Machine-learning estimates for real and hypothetical materials (not first-principles results):

With ML-r2SCAN, we obtain for melt-quenched amorphous Fe83Nb5B12 (at.%) (remark: a learned potential made the glass) a formation energy E_f of 0.08 eV/atom.
With ML-r2SCAN, we obtain for a dilute S solute in Y (P63/mmc) a solution energy relative to the elemental solute of -2.50 eV.